Formula & Symmetry & System & Theory & Formation energy E$_{f}$ [eV] \\
\hline
Li$_{5}$UPaTl$_{5}$S$_{10}$ & C2/c, No. 15 & V$_\text{S}$[0], S-rich conditions & ML-r2SCAN+rVV10 & 2.75 \\
MgPt$_{2}$Sn$_{2}$ & P$\bar{3}$m1, No. 164 & V$_\text{Mg}$[0], Mg-rich conditions & ML-r2SCAN & 1.78 \\